Values estimated by a neural network.

## orthorhombic Sr2AuF6 (space group #64)
ML-DFT (r2SCAN) results
maximum ωLO(Γ): 481 cm⁻¹

## orthorhombic Y8Sc7AlP16 (space group #59)
ML-r²SCAN+rVV10 results
predicted electronic band gap Eg with SOC included: 0.0 eV

## CaMg2Cu2Sn2 (space group R-3m)
ML-DFT (r2SCAN) results
Young modulus: 90 GPa

## tetragonal Ge8Sb7AsO32 (space group #109), T = 300 K
ML-r²SCAN+U results
median phonon lifetime (heat-carrying modes): 16 ps